Properties predicted by machine learning for real and hypothetical materials (not calculations):

Task: estimate the ML-r²SCAN result for Na3 Pd2 (P4$_2$/mnm).
Answer: electrical resistivity at 300 K 12.3 μΩ-cm

Task: estimate the ML-r²SCAN result for a neutral Au monovacancy ($\mathrm{V_{Au}}$) in Au3 La1 Pd1 (P2$_1$/m) (Au-rich).
Answer: E$_f$ 0.72 eV

Task: estimate the ML-r2SCAN+rVV10 result for melt-quenched amorphous 59.4La$_2$O$_3$–24.5Al$_2$O$_3$–11.3TiO$_2$–4.7Nb$_2$O$_5$ (mol%) (remark: a learned potential made the glass).
Answer: ΔE$_{form}$ -3.57 eV per atom

Q: What does ML-r²SCAN give for the (112) surface of CeGaO3 (Pnma)?
A: The ionization potential (IP) is 3.88 eV.

Task: estimate the ML-r2SCAN+rVV10 result for dilute-limit P incorporation in Rh (R$\bar{3}$m).
Answer: solution energy E$_{sol}$ (elemental solute reference) -0.85 eV

Task: estimate the ML-r²SCAN result for Rb2TaB5O10·4H2O (C2221).
Answer: electron effective mass 5.5 m₀

Q: What does ML-r2SCAN+rVV10 give for bilayer NbO2I (remark: this method failed a lab check)?
A: The W$_{sep}$ is 0.267 J/m^2.

Q: What does ML-r²SCAN give for Hf1 Pt1 Rh2 (P$\bar{3}$m1)?
A: The electrical resistivity at 300 K is 14.4 μΩ-cm.

Task: estimate the ML-r2SCAN+rVV10 result for C2/m Sc2Si2O7(110) on I-42d CuAlS2(101) (remark: this method failed a lab check).
Answer: ideal work of separation 0.84 J/m^2

Q: What does ML-r²SCAN give for Sb4 Sn1 Te7 (P$\bar{3}$m1)?
A: The electrical resistivity at 300 K is 101 μΩ-cm.

Q: What does ML-r²SCAN give for a neutral In monovacancy ($\mathrm{V_{In}}$) in Ca1 In4 Pd2 (P4$_2$/mnm) (In-rich)?
A: The E$_f$ is 1.30 eV.

Task: estimate the ML-r²SCAN result for melt-quenched amorphous 64La$_2$O$_3$–28Y$_2$O$_3$–8Lu$_2$O$_3$ (mol%) (remark: a learned potential made the glass).
Answer: static relative permittivity 23.2